According to ML-r²SCAN, the GaTi₄B (101) surface (P4/mcc, no. 124) has a surface energy of 2.19 J m-2.

According to ML-r2SCAN+U, WMo₃Cu₂Cs₂O₁₆ (P3̄, no. 147) has an E_form of -1.78 eV per atom.

At the ML-RPBE level, the (10-1) surface of Cr2Hf3O7 (P-1) shows an OOH adsorption energy (RPBE) of 2.25 eV.

According to ML-r2SCAN+rVV10 with HSE06 band edges, the NbTe₄(100)/CaTe(100) interface (remark: this method failed a lab check) has a Schottky barrier height for electrons of 1.91 eV.